Estimates for ideal, clean interfaces

ML-estimated r2SCAN+rVV10 gives Ca₃VN₃(100) (Cmcm) covered by Pt(111) (Fm3̄m) (remark: this method failed a lab check: work of separation) an ideal work of separation of 2.1 J/m^2.
ML-estimated r2SCAN+rVV10 gives ScAuSn(100) (F4̄3m) covered by WN(101̄0) (P6̄m2) (remark: this method failed a lab check: work of separation) an ideal work of separation of 1.4 J/m^2.
ML-estimated r2SCAN+rVV10 predicts that TiTc(100) (Pm3̄m) covered by Th(111) (Fm3̄m) has an ideal work of separation of 4.6 J/m^2.
ML-estimated r2SCAN+rVV10 predicts that GeSe(100) (Pnma) covered by PbTe(100) (Fm3̄m) has an ideal work of separation of 0.4 J/m^2.
ML-estimated r2SCAN+rVV10 gives CoGa(110) (Pm3̄m) covered by Ta₂B(001) (I4/mcm) an ideal work of separation of 4.2 J/m^2.
ML-estimated r2SCAN+rVV10 gives RuSb₂(010) (Pnnm) covered by SrTe(100) (Fm3̄m) an ideal work of separation of 0.4 J/m^2.
ML-estimated r2SCAN+rVV10 gives Pt₆Si₅(001) (P2₁/m) covered by TaSe₃(101̄) (P2₁/m) an ideal work of separation of 0.8 J/m^2.
ML-estimated r2SCAN+rVV10 predicts that Sb(0001) in contact with TiSi-terminated Ti₅Si₃(101̄1) (Mn5Si3 structure) (remark: this method has passed no lab check, and failed one on pairs that react) has an ideal work of separation of 1.5 J/m^2.
ML-estimated r2SCAN+rVV10 predicts that ZnCr₂O₄(100) (Fd3̄m) covered by VTc(100) (Pm3̄m) (remark: this method failed a lab check: work of separation) has an ideal work of separation of 4 J/m^2.
ML-estimated r2SCAN+rVV10 gives I4/mmm TaNi2(001) on P-62m Pt2Ge(10-11) an ideal work of separation of 4.1 J/m^2.
ML-estimated r2SCAN+rVV10 predicts that Fddd TiGe2(111) on I41/amd Mo2N(101) has an ideal work of separation of 4 J/m^2.
ML-estimated r2SCAN+rVV10 gives ZrO₂(001) (P4₂/nmc) covered by TbAs(100) (Fm3̄m) (remark: this method failed a lab check: work of separation) an ideal work of separation of 0.8 J/m^2.
ML-estimated r2SCAN+rVV10 gives BaSe(100) (Fm3̄m) covered by NdSe(100) (Fm3̄m) (remark: this method failed a lab check: work of separation) an ideal work of separation of 0.5 J/m^2.
ML-estimated r2SCAN+rVV10 gives Cu₂HgGeS₄(103) (I4̄2m) covered by TaP(101) (I4₁md) (remark: this method failed a lab check: work of separation) an ideal work of separation of 1.9 J/m^2.
ML-estimated r2SCAN+rVV10 gives BaZnF₄(110) (Cmc2₁) covered by Sb(0001) (R3̄m) (remark: this method failed a lab check: work of separation) an ideal work of separation of 0.3 J/m^2.
ML-estimated r2SCAN+rVV10 gives V₂B₃(010) (Cmcm) covered by Nb₂C(100) (Pnma) an ideal work of separation of 4.8 J/m^2.
ML-estimated r2SCAN+rVV10 predicts that P4/mbm Nb3B2(110) on Fm-3m TiC(100) has an ideal work of separation of 3.7 J/m^2.
ML-estimated r2SCAN+rVV10 predicts that I4/m Nb5Te4(100) on Pm-3m TiRu(111) has an ideal work of separation of 2.5 J/m^2.
ML-estimated r2SCAN+rVV10 gives I4/mmm Pt2Si(100) on F-43m TiPtSn(100) (remark: this method failed a lab check: work of separation) an ideal work of separation of 2.7 J/m^2.
ML-estimated r2SCAN+rVV10 gives VH₂(111) (Fm3̄m) covered by Ti₃SiC₂(0001) (P6₃/mmc) an ideal work of separation of 4.5 J/m^2.
ML-estimated r2SCAN+rVV10 gives Al₂O₃(011̄2) (R3̄c) covered by HoHg(110) (Pm3̄m) (remark: this method failed a lab check: work of separation) an ideal work of separation of 1.7 J/m^2.
ML-estimated r2SCAN+rVV10 predicts that PtAs₂(110) (Pa3̄) covered by ZrS₃(001) (P2₁/m) has an ideal work of separation of 0.4 J/m^2.
ML-estimated r2SCAN+rVV10 gives P63/mmc Ti3Al(0001) on P4/mbm KAlF4(102) (remark: this method failed a lab check: work of separation) an ideal work of separation of 0.6 J/m^2.
ML-estimated r2SCAN+rVV10 gives AgAlS₂(101) (I4̄2d) covered by WC(101̄0) (P6̄m2) (remark: this method failed a lab check: work of separation) an ideal work of separation of 1.5 J/m^2.